Machine-learning estimates, not calculations

Crystal	Method	W_sep [J m-2]
film of L10 NbIr(101) on tetragonal W5Si3(110)	estimated r2SCAN+rVV10	4.77